Estimates for ideal, clean interfaces

ML-predicted r²SCAN+rVV10 predicts that P4/mmm MnAl(001) on a P6_3/mmc NiSb(0001) substrate has a work of separation of 3.6 J/m². ML-predicted r²SCAN+rVV10 predicts that P4/mmm MnPt(110) on a Pnma FeB(110) substrate has a work of separation of 3.5 J/m². ML-predicted r²SCAN+rVV10 predicts that Fd-3m Ge(110) on a P4/nmm PbClF(001) substrate has a work of separation of 0.2 J/m². ML-predicted r²SCAN+rVV10 gives I-4 Cu2ZnSnS4(001) on a Fm-3m MgO(100) substrate a work of separation of 0.6 J/m². ML-predicted r²SCAN+rVV10 predicts that Ca(111) on a Si-terminated CoSi(111) (FeSi structure) substrate (remark: this method has passed no lab check, and failed one on pairs that react) has a work of separation of 2.6 J/m². ML-predicted r²SCAN+rVV10 gives Pnma Co2Si(001) on Fd-3m ZnAl2S4(110) (remark: this method failed a lab check: work of separation) a work of separation of 1.7 J/m². ML-predicted r²SCAN+rVV10 predicts that P2_1/m HfTe3(001) on a Fm-3m Li2S(111) substrate (remark: this method failed a lab check: work of separation) has a work of separation of 0.3 J/m². ML-predicted r²SCAN+rVV10 predicts that P6/mmm MgB2(0001) on Pm-3m PdCu3(100) has a work of separation of 4.2 J/m². ML-predicted r²SCAN+rVV10 gives P-1 Nb2Se9(010) on R-3m KHoS2(10-14) a work of separation of 0.5 J/m². ML-predicted r²SCAN+rVV10 predicts that Al3Sc(111) on a MgTiO3(10−14) (ilmenite structure) substrate (remark: this method failed a lab check: a work of adhesion's change between two substrates) has a work of separation of 1.2 J/m². ML-predicted r²SCAN+rVV10 gives F-43m AlAs(111)A on a P-42_1m BaS3(101) substrate a work of separation of 0.7 J/m². ML-predicted r²SCAN+rVV10 predicts that P4/mbm V3B2(100) on an I4/mcm CoSn2(101) substrate has a work of separation of 3.2 J/m². ML-predicted r²SCAN+rVV10 predicts that Pm-3m YAg(100) on a Pm-3m Ti3AlC(110) substrate has a work of separation of 3.3 J/m². ML-predicted r²SCAN+rVV10 predicts that RuAl(110) on GaN(10−10) (wurtzite structure) (remark: this method failed its lab check) has a work of separation of 2.4 J/m². ML-predicted r²SCAN+rVV10 gives P6_3/mmc Zn(0001) on a Pmmn Cu3Al(100) substrate a work of separation of 2.3 J/m². ML-predicted r²SCAN+rVV10 predicts that I4/mmm Pa(110) on a P4/nmm CaHBr(001) substrate (remark: this method failed a lab check: work of separation) has a work of separation of 0.4 J/m². ML-predicted r²SCAN+rVV10 predicts that Fm-3m Cu(100) on a Pnma Pd3B(010) substrate has a work of separation of 3.1 J/m². ML-predicted r²SCAN+rVV10 gives P6_3/mmc Mg(0001) on a Pm-3m ZrRh3(100) substrate a work of separation of 3.6 J/m². ML-predicted r²SCAN+rVV10 predicts that P4/nmm WO3(001) on a R-3m B6O(01-12) substrate has a work of separation of 2.2 J/m². ML-predicted r²SCAN+rVV10 predicts that P3_112 V6C5(0001) on a Pmmn Ag3Sn(100) substrate has a work of separation of 2.5 J/m². ML-predicted r²SCAN+rVV10 predicts that R-3m NaLuS2(0001) on a Pmn2_1 Cu2HgSiSe4(010) substrate has a work of separation of 0.4 J/m². ML-predicted r²SCAN+rVV10 gives P6/mmm NbAu2(10-11) on a P4/mmm FePt(001) substrate a work of separation of 4.8 J/m². ML-predicted r²SCAN+rVV10 predicts that Fm-3m Th(100) on a P-6m2 WN(10-10) substrate has a work of separation of 3.1 J/m². ML-predicted r²SCAN+rVV10 gives P63/mmc Be(0001) on P63mc Ru7B3(10-10) a work of separation of 4.7 J/m². ML-predicted r²SCAN+rVV10 gives Pm-3m SmRh(110) on a Pmmn Cu3Al(100) substrate a work of separation of 2.8 J/m². ML-predicted r²SCAN+rVV10 predicts that Fm-3m LaSb(100) on an I4/m Ti5Te4(110) substrate has a work of separation of 0.6 J/m². ML-predicted r²SCAN+rVV10 predicts that Pnma MoO3(100) on a P31c Si3N4(10-10) substrate has a work of separation of 1.6 J/m². ML-predicted r²SCAN+rVV10 gives Fm-3m Pt(111) on a P6_3mc CdBr2(0001) [4H polytype] substrate (remark: this method failed a lab check: work of separation) a work of separation of 0.5 J/m². ML-predicted r²SCAN+rVV10 predicts that Fd-3m Fe3O4(110) on a Pm-3n Mo3Si(110) substrate has a work of separation of 2.9 J/m². ML-predicted r²SCAN+rVV10 predicts that Ru(0001) on a TiO2(101) (rutile structure) substrate (remark: this method failed a lab check: a work of adhesion's change between two substrates) has a work of separation of 1.7 J/m². ML-predicted r²SCAN+rVV10 predicts that I-42d AgGaSe2(103) on a 4H SiC(10-10) substrate has a work of separation of 2.2 J/m². ML-predicted r²SCAN+rVV10 gives Cmcm YGe3(001) on a Fm-3m MgO(100) substrate (remark: this method failed a lab check: work of separation) a work of separation of 0.7 J/m².